Estimated by a model fitted to DFT

Task: estimate the ML-r2SCAN+rVV10 result for Fm-3m TbN(100) on Fm-3m BaSe(100).
Answer: work of separation 0.47 J/m²

Task: estimate the ML-r2SCAN+rVV10 result for cubic YB₁₂(110)/orthorhombic Sb₂S₃(101) (remark: this method failed a lab check: work of separation).
Answer: work of separation 1.83 J/m²

Q: What does ML-r2SCAN+rVV10 give for orthorhombic BaPd(010)/cubic Ge(100) (remark: this method failed a lab check: work of separation)?
A: The work of separation is 1.6 J/m².

Task: estimate the ML-r2SCAN+rVV10 result for Im-3m Nb(110) on R-3c GaF3(01-12) (remark: this method failed a lab check: work of separation).
Answer: work of separation 2.03 J/m²

Q: What does ML-r2SCAN+rVV10 give for hexagonal MnAs(10-10)/orthorhombic GeSe(100) (remark: this method failed a lab check: work of separation)?
A: The work of separation is 0.45 J/m².

Q: What does ML-r2SCAN+rVV10 give for orthorhombic FeB(210)/trigonal IrGe₄(10-10)?
A: The work of separation is 2.27 J/m².

Task: estimate the ML-r2SCAN+rVV10 result for Ni(111) bonded to V₂C(111) (remark: this method has passed no lab check, and failed one on pairs that react).
Answer: work of separation 3.93 J/m²

Task: estimate the ML-r2SCAN+rVV10 result for tetragonal Sn(110)/tetragonal TaMoN(001).
Answer: work of separation 1.36 J/m²

Q: What does ML-r2SCAN+rVV10 give for cubic LaS(100)/cubic PbTe(100) (remark: this method failed a lab check: work of separation)?
A: The work of separation is 0.83 J/m².

Task: estimate the ML-r2SCAN+rVV10 result for tetragonal Nb₄N₅(100)/tetragonal Ba₂SnO₄(001) (remark: this method failed a lab check: work of separation).
Answer: work of separation 1.39 J/m²

Task: estimate the ML-r2SCAN+rVV10 result for hexagonal MnAs(10-11)/orthorhombic Ca₃GeO(121) (remark: this method failed a lab check: work of separation).
Answer: work of separation 1.47 J/m²

Task: estimate the ML-r2SCAN+rVV10 result for cubic ZrMo₂(100)/orthorhombic K₂Se₃(010) (remark: this method failed a lab check: work of separation).
Answer: work of separation 3.21 J/m²

Q: What does ML-r2SCAN+rVV10 give for P63/mmc Cr2AlC(0001) on P-6m2 LiPd(10-10)?
A: The work of separation is 4.09 J/m².

Q: What does ML-r2SCAN+rVV10 give for hexagonal CdSe(10-10)/rhombohedral MoS₂(0001)?
A: The work of separation is 0.26 J/m².

Task: estimate the ML-r2SCAN+rVV10 result for Pd(001) on Al2SiO5(001) (andalusite structure) (remark: this method failed a lab check: a work of adhesion's change between two substrates).
Answer: work of separation 1.02 J/m²

Task: estimate the ML-r2SCAN+rVV10 result for Fm-3m Ir(111) on Cmcm CaTi2O4(021).
Answer: work of separation 3.92 J/m²